compound, symmetry, method, me* along c [m0]
orthorhombic Sr2Mg4Be3Cr3N12, Fdd2, ML-DFT (r2SCAN), 3.7
monoclinic CsKMnCl4, P2_1/m, ML-r²SCAN+U, 0.53
rhombohedral Ba4Sb2WO12, R3m, ML-DFT (r2SCAN), 4.2
Cs2Ce(BO3)2, R-3m, ML-DFT (r2SCAN), 39
orthorhombic Ba4InScTi4O15, Cmmm, ML-DFT (r2SCAN), 0.88
monoclinic Na2ZnBe2O4, Cm, ML-DFT (r2SCAN), 0.45
tetragonal CsPb2Br5, I4/mcm, ML-r²SCAN+rVV10, 3.0
Rb2Hf(BO3)2, R-3m, ML-DFT (r2SCAN), 1.13
orthorhombic Sc2BiAsO6, Cmc2_1, ML-DFT (r2SCAN), 0.74
monoclinic AgNb13O33, C2/m, ML-DFT (r2SCAN), 1.01
rhombohedral K2Ca(SeO3)2, R-3m, ML-DFT (r2SCAN), 6.5
monoclinic Pb4Te2SeS, P2/m, ML-r²SCAN+rVV10, 0.157
rhombohedral MnSe6O13, R-3, ML-r²SCAN+U, 4.5
tetragonal CaZnSi2N4, I-4, ML-DFT (r2SCAN), 0.40
monoclinic LaAl3Cr3Si2O18, P2_1, ML-DFT (r2SCAN), 12.4
tetragonal Ca2Al7Bi8P14, P-4m2, ML-DFT (r2SCAN), 1.18